Surrogate-model predictions for materials that may not exist.

ML-DFT (r2SCAN) run on Tl2Cr3Te6 in C2/m, (10-1) surface finished: work function = 4.84 eV
ML-r2SCAN+rVV10 run on K3Sb (0001) with a Pd (111) overlayer (remark: this method failed a lab check) finished: work of separation = 1.32 J/m²
ML-DFT (r2SCAN) run on Zn3O2Se in C2/m, at a temperature of 300 K finished: isotopically pure lattice thermal conductivity = 5.5 W/(m K)
ML-DFT (r2SCAN) run on Ba3Rh2PdBi3 in P-62m finished: shear modulus = 22.8 GPa
ML-r2SCAN+rVV10 run on amorphous Al45Si39Na16 oxide (remark: a learned potential made the glass) finished: formation energy = -3.02 eV/atom
ML-r2SCAN+rVV10 run on Mg4(AlH4)(AlO3)2Cl in P2 finished: shear modulus = 28.9 GPa
ML-r2SCAN, from the Fermi surface run on ZrFe5Si in P4/mmm finished: mean plasma frequency = 3.42 eV
ML-r2SCAN with HSE06's shift run on aluminum yttrium tantalum oxynitride glass (Al0.62Y0.3Ta0.08O1.072N0.339) (remark: a learned potential made the glass; this method failed a lab check) finished: estimated Tauc gap = 4.31 eV
ML-DFT (r2SCAN) run on LaEuLuO4 in I4mm finished: bulk modulus = 128 GPa
ML-DFT (r2SCAN) run on largely disordered RuCa/a-ZrO2 gate stack, with 2 interfacial O atoms per nm² (remark: a learned potential made the glass; this method failed a lab check) finished: effective work function = 3.49 eV
ML-r2SCAN+rVV10 run on CsRb3K4Cl8 in R-3m finished: hole mass = 4.5 m_e
ML-DFT (r2SCAN) run on Sr4AuAsS2 in I4/mmm, neutral strontium monovacancy (V_{Sr}), Sr-rich conditions finished: formation energy = 4.41 eV
ML-r2SCAN+rVV10 run on PdS2 (2L) (remark: this method failed a lab check) finished: work of separation = 0.400 J/m²
ML-DFT (r2SCAN) run on Ca2TaNb3O12 in Pmc21, (010) surface finished: ionization potential = 7.16 eV
ML-DFT (r2SCAN) run on Sb solute in Au at 700 K finished: free energy of segregation to grain boundaries = -0.34 eV
ML-DFT (r2SCAN) run on LaY2SnC in P4/mmm finished: shear modulus = 56 GPa
ML-DFT (r2SCAN) run on NbSi2 deposited on In2AsP (110) finished: interface energy = 1.44 J/m²
ML-DFT (r2SCAN) run on Ga3Y/a-Al2O3 gate stack (remark: a learned potential made the glass; this method failed a lab check) finished: effective work function = 3.62 eV
ML-r2SCAN+rVV10 run on TaN (10−10) (tungsten carbide structure)–Os (0001) interface (remark: this method failed a lab check) finished: work of separation = 2.98 J/m²
ML-DFT (r2SCAN) run on Nb2Mo4O17 in P-1 finished: static dielectric constant = 37.5
ML-r2SCAN+U and HSE06 run on NaBiV2O7 in P2/c finished: static dielectric constant = 19.0
ML-r2SCAN+rVV10 run on (103)-oriented BaLa2MgO5 surface in Immm, from the bulk band edges finished: ionization potential = 4.85 eV
an ML model of a dielectric-dependent hybrid+SOC run on Bi0.5La0.5ScO3–AgNb0.5Ta0.5O3 heterointerface on a (001) SrGeO3 substrate (remark: this method failed a lab check) finished: electron barrier from the first layer into the second = -1.36 eV
ML-hybrid DFT (HSE06) run on Ba3CaSe4 in Cmmm finished: electronic permittivity = 4.76
ML-DFT (r2SCAN) run on TbAsO4 in I41/amd, (110) surface, from the bulk band edges (remark: 4f levels left out) finished: ionization potential = 8.42 eV
ML-hybrid DFT (HSE06) run on ordered Hg0.5Cd0.5Te in P3m1, iodine substituting for tellurium (I_{Te}) (remark: further charges may be stable) finished: transition level above valence band (+1/0) = 0.59 eV
ML-r2SCAN+rVV10 run on TaBi2Pd2Pt in Pm, (120) surface finished: work function = 4.34 eV
ML-DFT (r2SCAN) run on (10-1)-oriented BiIn2AlS6 surface in C2/c finished: surface energy = 0.24 J/m2
ML-DFT (r2SCAN) run on amorphous SiO2/HfO2 stack with an oxide layer whose cations are 75% barium and 25% radium (remark: a learned potential made the glass; this method failed a lab check; the HfO2 is largely crystalline) finished: threshold shift = -1.321 V
ML-r2SCAN+rVV10 run on Ge0.62N0.24C0.14 glass (2.938 g/cm3) (remark: a learned potential made the glass) finished: Young's modulus = 183 GPa
ML-DFT (r2SCAN) run on MgTiSiMn in Pmmm finished: bulk modulus = 84 GPa
ML-DFT (r2SCAN) run on Nb3Co8Al in P3m1 finished: shear modulus = 63 GPa